ML estimates for known or invented materials

1. KLaO$_{2}$(10$\bar{1}$4) [R$\bar{3}$m]/GeS(100) [Pnma] stack: ML-r2SCAN+rVV10 with HSE06 band edges E$_{v}$(KLaO$_{2}$) - E$_{v}$(GeS) -1.72 eV